Predictions of a model fitted to DFT for possibly hypothetical materials:

[ML-r²SCAN+U] CuCo2Fe3(PO4)6 in R3: vibrational free energy (298 K) = 65 meV/atom
[ML-DFT (r2SCAN)] Ti6Al4Ag in Cmcm: vibrational free energy (298 K) = 4 meV/atom
[ML-r²SCAN+U] Cr2FeSbO6 in P21/c: vibrational free energy (298 K) = 47 meV/atom
[ML-DFT (r2SCAN)] ordered LaSi0.5Sn0.5O2N in P2_1/c: vibrational free energy (298 K) = 39 meV/atom
[ML-DFT (r2SCAN)] ordered Mg0.5Hg0.5S in Pna2_1: vibrational free energy (298 K) = -23 meV/atom
[ML-r²SCAN+U] NiTh2O6 in P321: vibrational free energy (298 K) = 30 meV/atom
[ML-DFT (r2SCAN)] ScTi21Al4Ga3 in I4/mmm: vibrational free energy (298 K) = -4 meV/atom
[ML-DFT (r2SCAN)] La2TiO5 in P-1: vibrational free energy (298 K) = 26 meV/atom
[ML-DFT (r2SCAN)] SrW2O7 in P1: vibrational free energy (298 K) = 39 meV/atom
[ML-DFT (r2SCAN)] CoGa3 in Pnma: vibrational free energy (298 K) = -24 meV/atom
[ML-DFT (r2SCAN)] Sc3Ta2NbO12 in P-3c1: vibrational free energy (298 K) = 45 meV/atom
[ML-r²SCAN+U] SrAmI4 in C2/c: vibrational free energy (298 K) = -88 meV/atom
[ML-r²SCAN+U] LaB4O6(OH)2Cl in P-1: vibrational free energy (298 K) = 118 meV/atom
[ML-DFT (r2SCAN)] Hg2CuO2S in P4/mmm: vibrational free energy (298 K) = -15 meV/atom
[ML-DFT (r2SCAN)] WB26N27 in Cm: vibrational free energy (298 K) = 144 meV/atom
[ML-r²SCAN+U] MnGe2PtO6 in P21/c: vibrational free energy (298 K) = 43 meV/atom
[ML-r²SCAN+U] Mn2CoSbO6 in P2_1/c: vibrational free energy (298 K) = 38 meV/atom
[ML-r²SCAN+U] Ga2MgVO6 in R3: vibrational free energy (298 K) = 52 meV/atom
[ML-DFT (r2SCAN)] Al27BiP26 in F-43m: vibrational free energy (298 K) = 27 meV/atom
[ML-DFT (r2SCAN)] Hf8Ga5P3 in R-3m: vibrational free energy (298 K) = -22 meV/atom
[ML-DFT (r2SCAN)] RbNaTaOF5 in P2_1/m: vibrational free energy (298 K) = 2 meV/atom
[ML-DFT (r2SCAN)] CaRuO3 in Pm-3m: vibrational free energy (298 K) = 30 meV/atom
[ML-r²SCAN+rVV10] PbZr2O2F8 in P-1: vibrational free energy (298 K) = 18 meV/atom
[ML-DFT (r2SCAN)] K2Zn3Cu6Sn5O15 in P-1: vibrational free energy (298 K) = 12 meV/atom
[ML-r²SCAN+U] HfFeMo2F11 in P-1: vibrational free energy (298 K) = 10 meV/atom
[ML-r²SCAN+rVV10] SnSeO4 in I4mm: vibrational free energy (298 K) = 38 meV/atom
[ML-DFT (r2SCAN)] Ca3Al2Si3O12 in Ia-3d: vibrational free energy (298 K) = 73 meV/atom
[ML-DFT (r2SCAN)] Ni2MnCr in Fm-3m: vibrational free energy (298 K) = -1 meV/atom
[ML-DFT (r2SCAN)] CuAlSnSe4 in I-4: vibrational free energy (298 K) = -30 meV/atom
[ML-DFT (r2SCAN)] Mg2ErRuO6 in C2/m: vibrational free energy (298 K) = 44 meV/atom
[ML-DFT (r2SCAN)] Bi3PdO7 in Cmcm: vibrational free energy (298 K) = 12 meV/atom
[ML-r²SCAN+rVV10] Ba3SrCa2Ag6P6 in P-3m1: vibrational free energy (298 K) = -39 meV/atom